Crystal  Method  Remark  Interface separation energy [J/m2]
P41212 TeO2(101) on P21/c Ba2TiO4(10-1)  ML-r2SCAN+rVV10  this method failed a lab check  1.0